Estimates, from a fitted model

# ML-estimated bulk modulus B [GPa]
LaAgSn 62
Y0.92Ti0.08Sb 65
LaCo4P12 150
NaCr(SiS3)2 36.7
Ti2In0.94Al0.06C 143
RbI3 6.3
Eu3SnO 56
K9Ca3Sb5 18.0
Ba2CuO2Pb2S2 53
PtAs1.7P0.3 213
I0.9Br0.1 7.9
TeBrO (Pmmn, #59) 22.6
As0.9Pt0.1 76
BaMgNi3H10 51
NaBi4GaO8 57
Eu2.43Ni0.47Ba0.12Al1.88La0.1Si3O12 138
Ga2TeS2 34.3
LiAl3F10 69
K2TlBPtF10 24.1
Be3Al2Ge6O18 154
Ti3Si0.62Ge0.38C2 174
LiYSn 56
Nb3O4 221
La2O7 105
Sn0.9468Si0.0498Te 36.9
SbTe 38.0
Na1.884Co0.0376Ni0.0008O 51
ScO 173
MnPSe0.6S2.4 32.8
SiMo5C2 285
NaZn3F7 71
Ca3Pr2Sm4O12 119